Estimates from a network trained on simulations.

monoclinic ZnWO$_{4}$(110)/orthorhombic PbZrO$_{3}$(100) heterojunction by ML-r2SCAN+rVV10 with HSE06 band edges -> valence band offset of ZnWO$_{4}$ with respect to PbZrO$_{3}$ -2.4 eV